According to ML-r2SCAN, the Tb₃CrO₉B(112̄0) surface (#173) (from the bulk band edges) (remark: 4f levels left out) has an ionization potential of 5.94 eV.